In place of calculations or measurements, all entries below give a machine-learned model's estimate of what the named method would yield. Some random noise has been added.

Next is a pair of adjacent defects in anatase TiO2 comprising the Zr-on-Ti substitution and the Cl_O substitutional defect, where ML-predicted HSE06 puts the binding energy (drop in energy from two distant neutral defects to one neutral pair) at 1.1 eV.
Estimated interfacial work of separation (both surfaces relaxed, impurity retained by the one that binds it more strongly) for Pt(111) deposited over B impurities at 4.2e14 cm⁻² on TiSi-ended Mn5Si3-type Ti5Si3(0001) (remark: not checked against measurements) (ML-predicted r2SCAN): 3.8 J/m2.
The predicted work of separation for an interface holding Cr at a coverage of 1.07 ML between Pt(001) and HfSiO4(100) (zircon structure) (remark: this method failed a lab check: a work of adhesion's change between two substrates), using ML-predicted r2SCAN+rVV10, is 1.69 J/m2.
System: a pair of adjacent defects in InGaAs2 (P-4m2) comprising C occupying one Ga site and the Nb_In substitutional defect (remark: all defects neutral); functional: ML-predicted HSE06; binding energy: 0.4 eV.
Based on ML-predicted r2SCAN, the segregation energy per atom (most stable interface position minus a position inside the semiconductor) for one vanadium atom in an interstitial position at the interface of Be on SiGe(001) (remark: an idealized interface) is estimated at about -1.5 eV.
System: Co at a site normally held by Ge immediately neighbouring a substitutional Sb atom in Ge (Fd-3m); functional: ML-predicted HSE06; neutral binding energy (referenced to the two isolated neutral defects, positive if pairing is favoured): 1.4 eV.
For reference, the ML-predicted HSE06 binding energy (cost of moving the two defects far apart, all species neutral) for Sb on the Si sublattice immediately neighbouring interstitial S in SiGe, ordered as zinc blende (the real alloy is random) is 1.0 eV.
For the relaxed film-substrate work of separation for In(101) deposited over Mg at an areal density of 3.5 nm^-2 on rock salt-type NaF(001) (remark: not checked against measurements), the ML-predicted r2SCAN value is about 0.43 J/m².
ML-predicted r2SCAN+rVV10 predicts the work of adhesion (energy per area to part the interface into relaxed surfaces, leaving the impurity where the energy is lower) for the Ta(110)/rhombohedral trifluoride-type AlF3(11-20) interface with F impurities at 1.0e15 cm⁻² (remark: this method failed a lab check: a work of adhesion's change between two substrates) to be 0.59 J/m2.
[ML-predicted r2SCAN] The segregation energy (dopant energy at the best interface site minus that inside the semiconductor) for GdSi2 on Ge(001) with substitutional Ga on the Ge site at the interface (remark: an idealized interface) is about -0.8 eV.
In the case of the interface between CuZn(110) and Co2Si-type Ni2Si(210) containing F at an areal density of 11.3 nm^-2 (remark: this method has passed no lab check, and failed one on pairs that react), the relaxed separation work from ML-predicted r2SCAN+rVV10 is 0.9 J/m2.
For an interstitial S atom held at a single Zn2V defect in silicon, we find the ML-predicted HSE06 interstitial binding energy (relative to the existing neutral cluster and a distant neutral interstitial, positive if bound) to be 5.7 eV.
